{"compound": "MgCrS₄", "space_group": "Pnma", "method": "ML-r²SCAN+U shifted to the HSE06 gap", "refractive index at 589 nm": 3.2}
{"compound": "Cu₄OF₅", "space_group": "P2/c", "method": "ML-r²SCAN+U shifted to the HSE06 gap", "refractive index at 589 nm": 2.2}
{"compound": "SnNiF₄", "space_group": "Cmc2₁", "method": "ML-r²SCAN shifted to the HSE06 gap + spin-orbit coupling", "refractive index at 589 nm": 1.8}
{"compound": "Ca₂CuCoN₂", "space_group": "Pmmm", "method": "ML-r²SCAN shifted to the HSE06 gap", "refractive index at 589 nm": 3.3}
{"compound": "ScGa₂AlSe₆", "space_group": "Pm", "method": "ML-r²SCAN shifted to the HSE06 gap", "refractive index at 589 nm": 2.7}
{"compound": "KNaHg₄Cl₁₀", "space_group": "P2₁/m", "method": "ML-r²SCAN+rVV10 shifted to the HSE06 gap", "refractive index at 589 nm": 1.9}
{"compound": "Cr2Cu2Ge2PdS10", "space_group": "P-1", "method": "ML-r²SCAN shifted to the HSE06 gap", "refractive index at 589 nm": 3.4}
{"compound": "Bi2CaO4", "space_group": "R-3m", "method": "ML-r²SCAN+rVV10 shifted to the HSE06 gap", "refractive index at 589 nm": 2.3}
{"compound": "TlKTiSe₃", "space_group": "P2₁/m", "method": "ML-r²SCAN shifted to the HSE06 gap", "refractive index at 589 nm": 3.5}
{"compound": "Na2NiNp3O12", "space_group": "C2/m", "method": "ML-r²SCAN shifted to the HSE06 gap", "refractive index at 589 nm": 2.2}
{"compound": "Li₂₁HC₁₁N₆O₁₀", "space_group": "P1̄", "method": "ML-r²SCAN+rVV10 shifted to the HSE06 gap", "refractive index at 589 nm": 1.8}
{"compound": "Cd₂MgBr₆", "space_group": "P2₁/c", "method": "ML-r²SCAN+U+rVV10 shifted to the HSE06 gap", "refractive index at 589 nm": 2.0}
{"compound": "Mn₅NbP₆Ir₁₂O₁₂", "space_group": "P1", "method": "ML-r²SCAN+U shifted to the HSE06 gap", "refractive index at 589 nm": 3.8}
{"compound": "RaSnSi3O9", "space_group": "P-6c2", "method": "ML-r²SCAN shifted to the HSE06 gap", "refractive index at 589 nm": 1.6}
{"compound": "Li₄PbPdO₆", "space_group": "P3̄m1", "method": "ML-r²SCAN shifted to the HSE06 gap", "refractive index at 589 nm": 2.3}
{"compound": "Cs2ZnTe2", "space_group": "Ibam", "method": "ML-r²SCAN+rVV10 shifted to the HSE06 gap", "refractive index at 589 nm": 2.3}
{"compound": "C10H13BrN6O3", "space_group": "P-1", "method": "ML-r²SCAN+rVV10 shifted to the HSE06 gap", "refractive index at 589 nm": 1.8}
{"compound": "K₈As₂Te", "space_group": "R3̄m", "method": "ML-r²SCAN+rVV10 shifted to the HSE06 gap", "refractive index at 589 nm": 2.8}
{"compound": "C₄H₄N₂O₃", "space_group": "P1̄", "method": "ML-r²SCAN+rVV10 shifted to the HSE06 gap", "refractive index at 589 nm": 1.8}
{"compound": "PaSbO₄", "space_group": "C2/m", "method": "ML-r²SCAN+rVV10 shifted to the HSE06 gap", "refractive index at 589 nm": 2.3}
{"compound": "Mg₂SnMnO₄", "space_group": "I4̄2m", "method": "ML-r²SCAN+U shifted to the HSE06 gap", "refractive index at 589 nm": 2.3}
{"compound": "ReH31C35N2O6", "space_group": "R-3", "method": "ML-r²SCAN+rVV10 shifted to the HSE06 gap", "refractive index at 589 nm": 1.9}
{"compound": "KMg2H5", "space_group": "C2", "method": "ML-r²SCAN shifted to the HSE06 gap", "refractive index at 589 nm": 1.8}
{"compound": "ScAlCr₂O₆", "space_group": "R3", "method": "ML-r²SCAN+U shifted to the HSE06 gap", "refractive index at 589 nm": 2.1}